Neural-network predictions for materials that may not exist.

According to ML-r2SCAN+U and PBEsol+U, Au2NiF9 in C2/c, #15 has an electronic contribution to the dielectric constant of 4.7.
According to ML-hybrid DFT (HSE06), YGaN2 in P3121 has an electronic contribution to the dielectric constant of 5.8.
At the ML-DFT (r2SCAN) level, AlHfO3F in Pc, #7 shows an electronic contribution to the dielectric constant of 3.6.
According to ML-hybrid DFT (HSE06), KCsNdTaO5 in P4/nmm, #129 has an electronic contribution to the dielectric constant of 3.2.
According to ML-hybrid DFT (HSE06), CuZnFe4O8 in F-43m, #216 has an electronic contribution to the dielectric constant of 5.2.
At the ML-DFT (r2SCAN) level, Li2ZrTeO6 in R3, #146 shows an electronic contribution to the dielectric constant of 4.0.
At the ML-hybrid DFT (HSE06) level, Ni2SnO4 in P42/mbc, #135 shows an electronic contribution to the dielectric constant of 4.2.
At the ML-hybrid DFT (HSE06) level, Sr2BrClF2 in P4mm, #99 shows an electronic contribution to the dielectric constant of 2.9.
At the ML-hybrid DFT (HSE06) level, LiNiF4·H2Se in Pnma, #62 shows an electronic contribution to the dielectric constant of 2.6.
According to ML-DFT (r2SCAN), Ca5Mo3N9 in R3m, #160 has an electronic contribution to the dielectric constant of 5.9.
According to ML-r2SCANh, BiNb7O19 in P-6c2, #188 has an electronic contribution to the dielectric constant of 5.6.
At the ML-DFT (r2SCAN) level, Pb5Te7 in P21/m, #11 shows a r2SCAN-calculated ε_inf of 19.
At the ML-hybrid DFT (HSE06) level, La2CoCrO6 in R-3 shows an electronic contribution to the dielectric constant of 5.5.
According to ML-hybrid DFT (HSE06), Ba2HfSnO6 in Fm-3m, #225 has an electronic contribution to the dielectric constant of 4.0.
At the ML-DFT (r2SCAN) level, AlAc3Be4O10 in P1, #1 shows an electronic contribution to the dielectric constant of 3.8.
According to ML-DFT (r2SCAN), ZnAl3GeN5 in P21, #4 has an electronic contribution to the dielectric constant of 4.7.
According to ML-DFT (r2SCAN), Nd6C5O6 in P-1 has an electronic contribution to the dielectric constant of 5.6.
At the ML-DFT (r2SCAN) level, Na9GaTc3WN12 in P-1, #2 shows a r2SCAN-calculated ε_inf of 5.3.
At the ML-r2SCAN and r2SCAN+rVV10 level, SiS3 in Aea2, #41 shows an electronic contribution to the dielectric constant of 4.3.
According to ML-r2SCAN and r2SCAN+rVV10, LiCeBiS4 in Imma, #74 has an electronic contribution to the dielectric constant of 7.5.
At the ML-DFT (r2SCAN) level, GeZr3O8 in Cmmm shows an electronic contribution to the dielectric constant of 4.8.
According to ML-hybrid DFT (HSE06), Ba6MgRu2O12 in C2/m, #12 has an electronic contribution to the dielectric constant of 4.7.
At the ML-hybrid DFT (HSE06) level, SO3 in P212121 shows an electronic contribution to the dielectric constant of 2.3.
According to ML-hybrid DFT (HSE06), Ba16Bi16Te3Se21O16 in C2/m, #12 has an electronic contribution to the dielectric constant of 8.